Surrogate-model predictions

surrogate r2SCAN+rVV10 run on trigonal MgCl2(0001) covered by cubic FeRh(100) (remark: this method failed a lab check: work of separation) finished: work of separation = 0.5 J/m²
surrogate r2SCAN+rVV10 run on P-421c Pd4Se(001) on Pbca HfO2(010) (remark: this method failed a lab check: work of separation) finished: work of separation = 1.6 J/m²
surrogate r2SCAN+rVV10 run on rhombohedral Bi(0001) covered by cubic Fe(110) finished: work of separation = 1.5 J/m²
surrogate r2SCAN+rVV10 run on cubic Pd3Sn(100) covered by cubic Fe(110) finished: work of separation = 3.9 J/m²